Wherever a method is named below, the value is a machine-learned estimate of what it would give, not a calculation or measurement. Some random noise has been added.

Property: segregation energy per atom (most stable interface position minus a position inside the semiconductor); system: the W interstitial located at the SiGe(110)/RhSi (FeSi type) boundary (remark: an idealized interface); surrogate r2SCAN value: -2.6 eV.
For a single Al atom replacing Si at the interface that Si(001) forms with amorphous Si0.7Ge0.3O2 (remark: an idealized interface; a learned potential made the glass), surrogate r2SCAN gives the solute segregation energy (energy with the dopant at its preferred interface site less that with it in the semiconductor) as -2.0 eV.
If you need the binding energy (separated minus paired, all defects neutral) for a single Sb atom replacing As and substitutional Au on the Al site side by side in AlAs (F-43m), surrogate HSE06 gives 0.5 eV.
At the surrogate r2SCAN level, the energy of segregation (dopant at the optimal interface site minus dopant in the semiconductor) for the TaGe2 (CrSi2 type)/Ge(110) heterointerface hosting As substituting for Ge (remark: an idealized interface) is -1.3 eV.
Note on the Se_Si substitutional defect at the interface of Si(111) with an overlayer of Li (bcc) (remark: an idealized interface): best-site segregation energy (interface minus semiconductor interior) with surrogate r2SCAN is -3.3 eV.
Our surrogate r2SCAN estimate of the bulk-to-interface transfer energy (dopant energy at the best interface site minus that in the semiconductor) for an interstitial Hf atom at the interface of Ge(001) with an overlayer of amorphous HfO2 (remark: an idealized interface; a learned potential made the glass) is -7.1 eV.
Note that the surrogate HSE06 binding energy for Ca substituting for Ge and substitutional Cd in adjacent positions in the germanium lattice (remark: all defects neutral) is 1.5 eV.
